These calculated values have been blurred a little, so none is exact

1. polar orthorhombic HfO2, single O vacancy and N substituting for O on neighbouring sites: approximate HSE06 (remark: a level of N_O–v_O may be missing) binding energy of the pair in charge state +3 0.6 eV
2. wurtzite GaN, complex of a C_Ga substitution and a Mn atom occupying a Ga site: approximate HSE06 binding energy (positive if they attract) (C_Ga(+1) + Mn_Ga(0) → C_Ga–Mn_Ga(+1)) 0.65 eV
3. sphalerite ZnTe, nearest-neighbour pair of one Al atom in place of a host Zn atom and the N_Te substitutional defect: approximate HSE06 pair binding energy for a Fermi level at the valence band's top 0.54 eV
4. alpha-Al2O3, N substituting for O next to N in place of one O atom: approximate HSE06 binding energy (positive if they attract) (N_O(0) + N_O(0) → N_O–N_O(0)) 1.09 eV